{"formula": "V4GeB2S", "sg": "P-6m2", "xc": "ML-DFT-r2SCAN", "ratio of absorption cross-section to particle volume for a small sphere suspended in water at wavelengths of 400 to 700 nm [μm²/μm³]": 13.7}
{"formula": "Cu₃K₂Ge₅O₁₄", "sg": "P-1", "case": "for T = 300 K", "xc": "ML-DFT-r2SCAN", "frequency at 90% cumulative lattice thermal conductivity [cm^-1]": 268}
{"formula": "Sr2Tl2SnPdF12", "sg": "Cm", "xc": "ML-r2SCAN shifted to the HSE06 gap", "static electronic birefringence": 0.049}
{"formula": "Ga₂CuZr₆", "sg": "P-62m", "xc": "ML-DFT-r2SCAN", "C33 [GPa]": 156}
{"formula": "Ir₂Sr₃O₉", "sg": "R-3c", "case": "for T = 300 K", "xc": "ML-DFT-r2SCAN", "volumetric heat capacity at constant volume [MJ/(m³ K)]": 2.44}
{"formula": "C₃₅H₄", "sg": "P222₁", "xc": "ML-r2SCAN+rVV10", "lowest plasma frequency ωp [eV]": 0.47}
{"formula": "VMnNaO₄", "sg": "Pnma", "xc": "ML-r2SCAN+U+rVV10", "predicted direct gap Eg^dir [eV]": 2.46}
{"formula": "TmNb₃₁C₃₁H", "sg": "C2/m", "xc": "ML-DFT-r2SCAN", "elastic modulus [GPa]": 500}
{"formula": "Mn7Ga6PdO25", "sg": "P21", "xc": "ML-DFT-r2SCAN", "elastic modulus [GPa]": 255}
{"formula": "RuPtTi₂", "sg": "P4/mmm", "xc": "ML-DFT-r2SCAN", "logarithmic volume derivative of the magnetic moment": 3.38}
{"formula": "CsTlNpCl6", "sg": "P-31c", "xc": "ML-r2SCAN+U shifted to the HSE06 gap", "static electronic birefringence": 0.0206}
{"formula": "VZrO₄", "sg": "C2/m", "case": "for T = 300 K", "xc": "ML-r2SCAN+U", "frequency at 50% cumulative lattice thermal conductivity [cm^-1]": 67.2}